Machine-learning estimates, not calculations

According to estimated r2SCAN+rVV10, a HgF2(110)/cubic LaAlO3(110) stack has a work of separation of 2.7 J/m².

According to estimated r2SCAN+rVV10, a ZnAs2(100)/AlP(110) stack has a work of separation of 0.5 J/m².

At the estimated r2SCAN+rVV10 level, a Tm(0001)/LiC(101) stack (remark: this method failed a lab check: work of separation) shows a work of separation of 1.5 J/m².

According to estimated r2SCAN+rVV10, I4/mmm Y2BiO2(103) on Cmcm ScSi(010) has a work of separation of 1.4 J/m².

According to estimated r2SCAN+rVV10, a TiN(100)/Cu3TaS4(100) stack (remark: this method failed a lab check: work of separation) has a work of separation of 1 J/m².

At the estimated r2SCAN+rVV10 level, a TmAu(111)/Sb(0001) stack shows a work of separation of 1.8 J/m².

According to estimated r2SCAN+rVV10, an Ir(111)/FePt(100) stack has a work of separation of 4.9 J/m².

According to estimated r2SCAN+rVV10, Cmcm HfGe2(010) on P63/mmc WS2(0001) (remark: this method failed a lab check: work of separation) has a work of separation of 0.8 J/m².

At the estimated r2SCAN+rVV10 level, a hexagonal BN(0001)/NaErS2(0001) stack shows a work of separation of 0.2 J/m².

According to estimated r2SCAN+rVV10, a Ru(10-11)/Na2Se(110) stack (remark: this method failed a lab check: work of separation) has a work of separation of 1.4 J/m².

At the estimated r2SCAN+rVV10 level, a Ga7Te10(01-12)/Dy2O3(110) stack shows a work of separation of 0.7 J/m².

According to estimated r2SCAN+rVV10, an In(101)/AlF3(0001) stack (remark: this method failed a lab check: work of separation) has a work of separation of 0.2 J/m².

At the estimated r2SCAN+rVV10 level, the Ti-terminated aluminium diboride-type TiB2(0001)/CuPd(110) interface (remark: this method has passed no lab check, and failed one on pairs that react) shows a work of separation of 4.9 J/m².

According to estimated r2SCAN+rVV10, a NbIr3(100)/cubic La(111) stack has a work of separation of 4.2 J/m².

According to estimated r2SCAN+rVV10, a Mo2B(101)/trigonal La2O3(01-11) stack (remark: this method failed a lab check: work of separation) has a work of separation of 1.9 J/m².

At the estimated r2SCAN+rVV10 level, Fm-3m HfN(100) on R-3 SbI3(10-11) (remark: this method failed a lab check: work of separation) shows a work of separation of 1.2 J/m².

At the estimated r2SCAN+rVV10 level, a TaB2(10-11)/MoP2(010) stack shows a work of separation of 1.6 J/m².

At the estimated r2SCAN+rVV10 level, a La2BiO2(101)/PtSn2(111) stack shows a work of separation of 1 J/m².

According to estimated r2SCAN+rVV10, Pm-3m KMgH3(110) on I-42d CuGaSe2(101) has a work of separation of 0.9 J/m².

At the estimated r2SCAN+rVV10 level, a NbRuSb(110)/InP(110) stack shows a work of separation of 2.2 J/m².

According to estimated r2SCAN+rVV10, a Ti2O3(01-12)/WN(0001) stack has a work of separation of 4 J/m².

At the estimated r2SCAN+rVV10 level, a NbP(001)/MgS(100) stack (remark: this method failed a lab check: work of separation) shows a work of separation of 1.7 J/m².

According to estimated r2SCAN+rVV10, a tetragonal PbTiO3(100)/rhombohedral InSe(0001) stack has a work of separation of 0.3 J/m².

At the estimated r2SCAN+rVV10 level, a Ba3P2O8(0001)/GeSb2Te4(0001) stack shows a work of separation of 0.3 J/m².